These calculated values have been blurred a little, so none is exact

formula	space group	case	functional	remark	result
A-type La2O3	-	substitutional Ge on the La sublattice next to a H_i interstitial	approximate HSE06	the host may rearrange around Ge_La–H_i(0)	charge-neutral pair binding energy 3.68 eV
bixbyite In2O3	Ia-3	Al on In's site next to C on O's site	approximate HSE06	Al_In–C_O(+6) may not be converged; C_O(+6) may not be converged	binding energy at E_F = mid-gap 1.61 eV
monoclinic HfO2	P21/c	nearest-neighbor pair of substitutional Ba on the Hf sublattice and substitutional Ba on the Hf sublattice	approximate HSE06	a lower state of Ba_Hf–Ba_Hf(+1) may be missing; the host may rearrange around Ba_Hf(+1); a lower state of Ba_Hf(+1) may be missing; the host may rearrange around Ba_Hf(0)	binding energy of the complex formed via Ba_Hf(0) + Ba_Hf(+1) → Ba_Hf–Ba_Hf(+1) 2.02 eV
alpha-Al2O3	-	C_O-Si_Al complex	approximate HSE06	-	binding energy (positive if they attract) (C_O(-2) + Si_Al(+1) → C_O–Si_Al(-1)) 1.5 eV
silicon	-	In_Si-Ni_i pair	approximate HSE06	-	charge-neutral pair binding energy 0.79 eV
HfSiO4	I41/amd	N on O's site next to Ti on Hf's site	approximate HSE06	-	binding energy (positive if they attract) (between neutral defects) 0.35 eV
zinc-blende GaAs	F-43m	As on the Ga site paired with a Zn atom occupying a Ga site	approximate HSE06	-	complex binding energy with E_F at the valence band's top 0.57 eV
bulk hexagonal BN	-	vacancy on the N site beside Si on the B site	approximate HSE06	Si_B–v_N(0) has rearranged away from the named sites	binding energy for all-neutral constituents 3.93 eV
4H-SiC	-	C substituting for Si as a nearest neighbour of one B atom in place of a host Si atom	approximate HSE06	-	reaction energy gain for B_Si(0) + C_Si(0) → B_Si–C_Si(0) 0.25 eV
HfZrO4	Pc	complex of N substituting for O and W on the Hf sublattice at nearest-neighbour separation, an ordered alloy	approximate HSE06	a level of N_O–W_Hf may be missing	energy gain upon N_O(+1) + W_Hf(+2) → N_O–W_Hf(+3) 0.39 eV
monoclinic ZrO2	-	nearest-neighbor pair of Nb in place of one Zr atom and substitutional Mg on the Zr sublattice	approximate HSE06	-	energy released by the reaction Mg_Zr(-2) + Nb_Zr(-1) → Mg_Zr–Nb_Zr(-3) -0.29 eV
CuAu-type InGaAs2	-	V_In defect adjacent to the Te-on-As substitution, an ordered alloy	approximate HSE06	v_In can rearrange into a lower defect	association energy for Te_As(+1) + v_In(-2) → Te_As–v_In(-1) 1.01 eV